# Approximate values from a learned model for known or invented materials (not first-principles results)

Q: What does ML-r2SCAN+rVV10 give for TlHg6Se4F5 [#87]?
A: The electron mass (in the ab plane) is 0.48 m_e.

Q: What does ML-r²SCAN give for Cs2AgYbF6 [P4/mmm]?
A: The electron mass (in the ab plane) is 25.4 m_e.

Q: What does ML-r2SCAN+rVV10 give for MgGa2Te4 [P-42m]?
A: The electron mass (in the ab plane) is 0.205 m_e.

Task: estimate the ML-r2SCAN+rVV10 result for NaRuCl2F4 [P-421m].
Answer: electron mass (in the ab plane) 16.7 m_e

Q: What does ML-r²SCAN give for InBSe2 [#166]?
A: The electron mass (in the ab plane) is 0.59 m_e.

Q: What does ML-r2SCAN+rVV10 give for Rb5AtBr4 [#139]?
A: The electron mass (in the ab plane) is 0.38 m_e.

Task: estimate the ML-r2SCAN+rVV10 result for Nb3TeF3Cl4 [#156].
Answer: electron mass (in the ab plane) 7.6 m_e

Task: estimate the ML-r²SCAN result for CsZn2(BO3)Br2 [R32].
Answer: electron mass (in the ab plane) 0.45 m_e

Q: What does ML-r²SCAN give for CsMnIO6 [#149]?
A: The electron mass (in the ab plane) is 2.33 m_e.

Q: What does ML-r2SCAN+rVV10 give for CaIn2Te4 [I-4]?
A: The electron mass (in the ab plane) is 0.40 m_e.

Task: estimate the ML-r2SCAN+rVV10 result for NaAuGa2Te4 [I-4].
Answer: electron mass (in the ab plane) 0.095 m_e

Task: estimate the ML-r²SCAN result for K3Ag9P4 [#186].
Answer: electron mass (in the ab plane) 0.244 m_e

Task: estimate the ML-r²SCAN result for AgIn(SeO4)2 [#148].
Answer: electron mass (in the ab plane) 0.39 m_e

Task: estimate the ML-r²SCAN result for BaSm4Mn2ZnS10 [I4/mcm].
Answer: electron mass (in the ab plane) 0.80 m_e

Task: estimate the ML-r2SCAN+rVV10 result for Rb5Ac2CeGdYSe10 [#164].
Answer: electron mass (in the ab plane) 14.4 m_e

Task: estimate the ML-r²SCAN result for HfTa(PO4)3 [R3c].
Answer: electron mass (in the ab plane) 4.3 m_e